| formula | functional | remark | VBM of the first layer relative to the second layer [eV] |
|---|---|---|---|
| AlP/In0.1875Al0.4375Ga0.375Sb interface, strained to GaSb (001) | ML-HSE06 with spin–orbit coupling | this method failed a lab check | -0.88 |
| In0.5Ga0.5As/InAs interface, strained to Ge (110) | ML-HSE06 with spin–orbit coupling | this method failed a lab check | -0.19 |